Estimates for ideal, clean interfaces

According to ML-r²SCAN+rVV10, P63mc CdBr2(0001) [4H polytype] on F-43m ZnSe(110) has an ideal work of separation of 0.18 J/m².
According to ML-r²SCAN+rVV10, a cubic Sc4C3(100)/tetragonal K2PtCl4(001) junction has an ideal work of separation of 2.05 J/m².